Surrogate-model predictions

Crystal  Theory  Work of separation W_sep [J/m2]
Nb4O5 (100)/Yb (110) junction  surrogate r2SCAN+rVV10  2.42
Ir (110)/YPt2 (111) junction  surrogate r2SCAN+rVV10  4.78